Task: estimate the ML-r2SCAN+rVV10 with HSE06 band edges result for hexagonal Be(0001) on top of tetragonal Ba2ZnN2(110), lattice match 4 (remark: this method failed a lab check).
Answer: electron Schottky barrier 0.22 eV